## a-Al-Si-Hf-La-O-N (cation ratio Al:Si:Hf:La = 65:15:11:9, N/(N+O) = 0.16)
ML-r²SCAN with HSE06's shift results
remark: a learned potential made the glass; this method failed a lab check
estimated E_Tauc: 5.18 eV

## AcGe2Si2(011) surface (P21/c, #14)
ML-r2SCAN meta-GGA results
surface formation energy: 0.80 J/m²

## a-La0.61Al0.19Zr0.11Hf0.09Ox
ML-r2SCAN meta-GGA results
remark: a learned potential made the glass
static dielectric constant: 22.4

## Rh2P/Ge(110) interface
ML-r2SCAN meta-GGA results
interfacial energy: 0.69 J/m²

## Lu7Os2S2 (Imm2, #44)
ML-r2SCAN meta-GGA results
modulus of rigidity: 44.3 GPa

## LiAl5Te8 (C2, #5)
ML-r²SCAN+rVV10 results
average electron effective mass: 0.41 m_e

## monolayer WSi2N4 on NbN(100)
ML-r²SCAN+rVV10 results
unrelaxed work of separation W_sep: 0.57 J/m²

## PtCoO2/AlGaAs2(110) interface
ML-r2SCAN meta-GGA results
interfacial energy: -2.88 J/m²

## Ba6PtZn2(012) surface (P21/c, #14)
ML-r2SCAN meta-GGA results
ΔE_H2O* (r2SCAN): -0.76 eV

## amorphous Al26Ge6Te60S8
ML-r²SCAN+D3 results
remark: a learned potential made the glass
per-atom formation energy: -0.30 eV atom⁻¹

## Fm-3m La(110) on P4/mmm TlAlF4(001)
ML-r²SCAN+rVV10 with HSE06 band edges results
remark: this method failed a lab check
φ_Bn: 0.85 eV

## a-Al-Sc-Ta-O-N (cation ratio Al:Sc:Ta = 59:21:20, N/(N+O) = 0.25)
ML-r2SCAN meta-GGA results
remark: a learned potential made the glass
per-atom formation energy: -2.66 eV atom⁻¹

## a-Si-Ca-O-N (cation ratio Si:Ca = 84:16, N/(N+O) = 0.43)
ML-r²SCAN+rVV10 results
remark: a learned potential made the glass
material density: 2.74 g/cm^3

## HfThO4 (P-1, #2), O self-interstitial
ML-HSE06 hybrid DFT results
remark: further charges may be stable
(+/0) defect level above the top of the valence band: 0.76 eV

## ScW2Mn9 (C2, #5)
ML-r2SCAN meta-GGA results
bulk modulus B: 95 GPa

## Sr2GeS4 (Pm-3m, #221)
ML-r²SCAN+rVV10 results
average lattice thermal conductivity κ_L at room temperature without isotope scattering (Boltzmann transport equation, r2SCAN): 1.06 W/m·K